crystal  functional  remark  valence band offset Ev(first layer) − Ev(second layer) [eV]
β-Al1.25In0.25Ga0.5O3–β-Al0.5In0.25Ga1.25O3 heterointerface, (−201) orientation, at the in-plane lattice constant of β-Al1.25In0.5Ga0.25O3  an ML model of a dielectric-dependent hybrid with spin–orbit coupling  this method failed a lab check  -0.28